Machine-learning estimates, not calculations

With estimated r2SCAN+rVV10, we obtain for a CaS(100) (Fm-3m)/Sm2O2Se(01-11) (P-3m1) junction a work of separation per unit area of 0.72 J/m².